* Be3Ti3F8 in P-1, neutral F vacancy, F-rich: ML-r2SCAN meta-GGA E_form 6.2 eV
* Ga4Ni3Ir3 in P4/mmm, tetragonal: ML-r2SCAN meta-GGA predicted band-gap energy 0.0 eV
* CuTlInTe3 in Cc: ML-HSE06+D3 predicted band-gap energy 0.0 eV
* amorphous HfScMgOx (Hf:Sc:Mg = 76:20:4): ML-r2SCAN+rVV10 (remark: a learned potential made the glass) formation energy E_f -3.7 eV atom⁻¹
* YB12/BeTe(001) Schottky contact: ML-r2SCAN with HSE06 band edges (remark: this method failed a lab check) Schottky barrier Φ_n 1.5 eV
* AlGaP (81.25% Al)/AlAsP (56.25% P) interface on In0.5625Ga0.4375P(001): ML-HSE06 + spin-orbit coupling (remark: this method failed a lab check) conduction band lineup (AlAs0.4375P0.5625 measured from Al0.8125Ga0.1875P) 0.1 eV
* HfPd3/GaAs(110) Schottky contact: ML-r2SCAN meta-GGA specific interface energy γ_i 1.1 J/m²
* a-SiO2/a-HfO2 interface with Ga–Ra oxide interlayer (cation ratio 75:25): ML-r2SCAN meta-GGA (remark: a learned potential made the glass; this method failed a lab check; the HfO2 is largely crystalline) shift in threshold voltage -0.37 V
* amorphous Zr0.67Ba0.33Ox: ML-r2SCAN with HSE06's shift (remark: a learned potential made the glass; this method failed a lab check) predicted Tauc band gap 5.2 eV
* amorphous Si95Hf5 oxynitride with 95% N: ML-r2SCAN+rVV10 (remark: a learned potential made the glass) Young's modulus 246 GPa
* Ba0.5Sr0.5TiO3/Ba0.5Sr0.5Sn0.75Ge0.25O3 interface on Ba0.5Pb0.5TiO3(001): an ML model of a dielectric-dependent hybrid + spin-orbit coupling (remark: this method failed a lab check) valence band lineup (Ba0.5Sr0.5TiO3 measured from Ba0.5Sr0.5Sn0.75Ge0.25O3) 0.7 eV
* orthorhombic ZrGe(010)/trigonal SiO2(01-11): ML-r2SCAN+rVV10 with HSE06 band edges (remark: this method failed a lab check) Schottky barrier Φ_n 3.1 eV
* RuP2O7 in C2/m, monoclinic: ML-r2SCAN+U conduction-band effective mass 6 m₀
* monolayer GaSe on Pd(111): ML-r2SCAN+rVV10 with HSE06 band edges (remark: this method failed a lab check) Schottky barrier Φ_n 1.2 eV
* CdGe5Te6 in P3m1, trigonal, (10-14) face: ML-r2SCAN meta-GGA ionization energy 4.8 eV
* CuCoTe4 in C2/m, monoclinic, (110) face: ML-r2SCAN+rVV10 γ_surf 0.5 J/m²